At the ML-r2SCAN level, intermetallic Sr7InPd3Au3 (#1) shows an E_f of -0.66 eV per atom.